Task: estimate the ML-DFT (r2SCAN) result for AlGaN2 (0001) covered by AuCu.
Answer: interface energy per unit area 1.37 J/m2

Task: estimate the ML-DFT (r2SCAN) result for Si (110) covered by Ti3Rh5.
Answer: interface energy per unit area -0.21 J/m2

Q: What does ML-DFT (r2SCAN) give for Si (100) covered by NbSn2, with segregated Sn?
A: The interface energy per unit area is 1.02 J/m2.

Task: estimate the ML-DFT (r2SCAN) result for W on InGaAs2(110).
Answer: interface energy per unit area 1.87 J/m2

Q: What does ML-DFT (r2SCAN) give for AlN (000-1) covered by MnB?
A: The interface energy per unit area is 3.75 J/m2.

Task: estimate the ML-DFT (r2SCAN) result for CdSe (10-10) covered by NiP.
Answer: interface energy per unit area 1.19 J/m2

Task: estimate the ML-DFT (r2SCAN) result for BeTe (110) covered by Au5Sn.
Answer: interface energy per unit area 0.49 J/m2

Task: estimate the ML-DFT (r2SCAN) result for α-Ga2O3 (11-20) covered by ScNi5.
Answer: interface energy per unit area -1.65 J/m2

Q: What does ML-DFT (r2SCAN) give for N-terminated diamond (110) covered by Mo3Ge?
A: The interface energy per unit area is 5.07 J/m2.

Q: What does ML-DFT (r2SCAN) give for InGaP2 (001) covered by YGa?
A: The interface energy per unit area is -0.90 J/m2.

Q: What does ML-DFT (r2SCAN) give for ZnO (10-10) covered by Hf5Ge3?
A: The interface energy per unit area is -1.97 J/m2.

Q: What does ML-DFT (r2SCAN) give for GaAs (110) covered by Nb3Ga2?
A: The interface energy per unit area is 1.08 J/m2.

Task: estimate the ML-DFT (r2SCAN) result for Si (110) covered by Zr3Au.
Answer: interface energy per unit area -0.49 J/m2

Q: What does ML-DFT (r2SCAN) give for ErSi on InAlP2(001)?
A: The interface energy per unit area is -0.47 J/m2.

Q: What does ML-DFT (r2SCAN) give for diamond (110) covered by Ni3B?
A: The interface energy per unit area is 4.01 J/m2.

Q: What does ML-DFT (r2SCAN) give for AlGaAs2 (110) covered by RhIn?
A: The interface energy per unit area is 0.77 J/m2.